Estimates, from a fitted model

Columns: ML-estimated E_g [electron volts]; ML-estimated formation enthalpy [eV/atom]; ML-estimated Debye temperature [kelvin]; ML-estimated volume per atom [Å³]; ML-estimated zero-frequency dielectric constant
LiBr0.19Cl0.81 | 8.31, -2.06, 361, 18.07, 12
LiVCoO4 | 2.14, -2.16, 520, 10.55, 11
H1.97P0.03 | 12.73, 0.02, 139, 12.58, 2.9
BaLiLaSe3 | 2.69, -2.09, 221, 27.9, 14
AsNO | 3.57, -0.47, 344, 14.89, 7.7
SrBiSeO | 1.09, -1.72, 197, 24.4, 36
Pb(TaO3)2 | 3.33, -2.70, 362, 13.36, 80
Li3.3Ga1.7TeO6 | 4.34, -2.05, 397, 11.87, 9
Sr0.75Ba2.25V2O8 | 3.69, -3.09, 337, 15.58, 15
Sc2SO6 | 6.04, -2.91, 541, 11.69, 11
CsCdCO3F | 4.98, -1.94, 270, 16.01, 12
Pr2Ti4MoO14 | 3.01, -3.22, 464, 12.31, 37
ordered MgS0.5Se0.5 | 4.67, -1.64, 416, 19.43, 14
Cu2GePdS4 | 1.44, -0.42, 311, 18.64, 13
GdH5Se2O8 | 5.30, -1.48, 303, 11.51, 7.7
Ba2Tl2SbS5 | 2.08, -1.17, 164, 29.3, 22
Cc Ba0.12Cd3.88SiS6Ag0.005 | 2.82, -0.83, 233, 23.1, 10
Cd0.09Zn0.91Se | 2.54, -0.85, 264, 23.2, 9
Ba2TaGaO6 | 4.32, -3.10, 440, 13.19, 23
Cs(AlS2)2 | 4.30, -1.49, 223, 27.5, 7.4
Cd0.39Mg0.61Se | 3.04, -1.17, 217, 26.7, 7.9
LiZn2B3O7 | 4.47, -2.41, 524, 9.87, 7.3
Sr8.007Sn2.043Bi7.949Se23.7Te0.3 | 0.61, -1.05, 193, 28.8, 60
RbCrTe2 | 0.80, -0.74, 198, 30.1, 12
ZnGa2TeSe3 | 2.24, -0.72, 246, 25.4, 10
Pt0.1Pd0.9SiSe3 | 1.38, -0.47, 185, 23.7, 10
Ba2Sr2As2O | 1.21, -1.79, 228, 29.3, 28
Ge0.92P0.08O2 | 5.06, -1.98, 436, 12.60, 8
R-3m BaTa2P2O11 | 4.01, -2.97, 393, 14.36, 34
Na2Ga2GeTe6 | 1.30, -0.54, 150, 31.8, 12
Cu1.84Fe0.08O0.9N0.18 | 1.96, -0.47, 256, 12.74, 10
BiSF | 1.73, -1.30, 197, 20.1, 63